Machine-learning estimates, not calculations

Task: estimate the ML-r2SCAN+rVV10 result for Y3Ge4(001) deposited on Co2Al9(101).
Answer: W_sep 2.22 J/m²

Task: estimate the ML-r2SCAN+rVV10 result for Cd(0001) on PbWO4(101) (scheelite structure) (remark: this method failed a lab check: a work of adhesion's change between two substrates).
Answer: W_sep 0.43 J/m²

Q: What does ML-r2SCAN+rVV10 give for Pm-3m TiTc(110) on Fm-3m BaS(100) (remark: this method failed a lab check: work of separation)?
A: The W_sep is 1.31 J/m².

Task: estimate the ML-r2SCAN+rVV10 result for SnSe(100) [Pnma] deposited on AgCuS(001).
Answer: W_sep 0.5 J/m²

Q: What does ML-r2SCAN+rVV10 give for I4/mcm Hf2Ge(101) on P-3m1 MgI2(0001) (remark: this method failed a lab check: work of separation)?
A: The W_sep is 0.27 J/m².

Q: What does ML-r2SCAN+rVV10 give for Rh(001) on scheelite-structured SrMoO4(001) (remark: this method failed a lab check: a work of adhesion's change between two substrates)?
A: The W_sep is 0.97 J/m².

Task: estimate the ML-r2SCAN+rVV10 result for Na(110) on Ta-ended TaN(10−11) (tungsten carbide structure) (remark: this method has passed no lab check, and failed one on pairs that react).
Answer: W_sep 1.34 J/m²

Q: What does ML-r2SCAN+rVV10 give for BeTe(100) deposited on ferroelectric orthorhombic HfO2(100)?
A: The W_sep is 1.23 J/m².

Q: What does ML-r2SCAN+rVV10 give for HfW2(100) deposited on MgPd(111)?
A: The W_sep is 3.96 J/m².

Q: What does ML-r2SCAN+rVV10 give for I41md NbAs(001) on Fm-3m GeTe(100) (remark: this method failed a lab check: work of separation)?
A: The W_sep is 3.17 J/m².

Q: What does ML-r2SCAN+rVV10 give for Sr(0001) deposited on V8N(110)?
A: The W_sep is 1.82 J/m².

Task: estimate the ML-r2SCAN+rVV10 result for NiS(11-20) deposited on NbRu(101).
Answer: W_sep 3.21 J/m²

Q: What does ML-r2SCAN+rVV10 give for VRh3(111) deposited on K3Bi(0001) (remark: this method failed a lab check: work of separation)?
A: The W_sep is 1.29 J/m².

Q: What does ML-r2SCAN+rVV10 give for Ta2AlC(0001) deposited on Cs2GeF6(111) (remark: this method failed a lab check: work of separation)?
A: The W_sep is 0.46 J/m².

Q: What does ML-r2SCAN+rVV10 give for P63mc InN(11-20) on I4/mmm Ca4P2O(101)?
A: The W_sep is 1.64 J/m².

Q: What does ML-r2SCAN+rVV10 give for HfRu(110) deposited on cubic CuI(110) (remark: this method failed a lab check: work of separation)?
A: The W_sep is 1.53 J/m².

Q: What does ML-r2SCAN+rVV10 give for LuIr2(111) deposited on Ag3Sn(100)?
A: The W_sep is 2.81 J/m².

Task: estimate the ML-r2SCAN+rVV10 result for YPt3(111) deposited on PrB6(111).
Answer: W_sep 3.47 J/m²

Q: What does ML-r2SCAN+rVV10 give for Ti3Ge(110) deposited on ErMg(110)?
A: The W_sep is 2.47 J/m².

Q: What does ML-r2SCAN+rVV10 give for CuInTe2(001) deposited on SrSe(100)?
A: The W_sep is 0.34 J/m².

Q: What does ML-r2SCAN+rVV10 give for RbDyO2(10-14) deposited on CuAlS2(110)?
A: The W_sep is 0.95 J/m².

Task: estimate the ML-r2SCAN+rVV10 result for PtSe2(0001) deposited on LaCu2(0001).
Answer: W_sep 1.66 J/m²

Task: estimate the ML-r2SCAN+rVV10 result for Fddd TiSi2(001) on P-3m1 Ni2In3(01-11).
Answer: W_sep 2.26 J/m²

Q: What does ML-r2SCAN+rVV10 give for Al(100) deposited on Fe4N(111)?
A: The W_sep is 3.82 J/m².

Q: What does ML-r2SCAN+rVV10 give for Fm-3m Cu(100) on Fd-3m HfW2(111)?
A: The W_sep is 4.16 J/m².

Task: estimate the ML-r2SCAN+rVV10 result for Pt3Ge(101) deposited on TiH2(101).
Answer: W_sep 2.96 J/m²

Q: What does ML-r2SCAN+rVV10 give for Ga(010) on VSi2(0001) (C40 structure) (remark: this method has passed no lab check, and failed one on pairs that react)?
A: The W_sep is 2.27 J/m².

Task: estimate the ML-r2SCAN+rVV10 result for FeS2(100) deposited on Cu2ZnSnS4(100).
Answer: W_sep 0.92 J/m²

Q: What does ML-r2SCAN+rVV10 give for Pt2Ge3(100) deposited on Hf2N2S(0001) (remark: this method failed a lab check: work of separation)?
A: The W_sep is 1.54 J/m².

Task: estimate the ML-r2SCAN+rVV10 result for Sb2S3(100) deposited on CdF2(110).
Answer: W_sep 0.47 J/m²

Q: What does ML-r2SCAN+rVV10 give for Re(10-10) deposited on Os(10-11)?
A: The W_sep is 6.23 J/m².

Task: estimate the ML-r2SCAN+rVV10 result for RuSe2(100) deposited on Ag3PO4(100).
Answer: W_sep 1.34 J/m²